Output of a DFT surrogate for materials that may not exist (not first-principles results)

When CrO8PuY2 (space group Cmmm, #65) is calculated with ML-DFT (r2SCAN), the hole mass (along c) is 2.74 m_e.
When As2Mg8P8SrY4 (space group P-1, #2) is calculated with ML-r2SCAN+rVV10, the hole mass (along c) is 0.57 m_e.
When Al4Na4O11 (space group Pnnm, #58) is calculated with ML-r2SCAN+U, the hole mass (along c) is 6.6 m_e.
When Ba3Br20Fr4Na8Pb (space group P-1, #2) is calculated with ML-r2SCAN+rVV10, the hole mass (along c) is 5.9 m_e.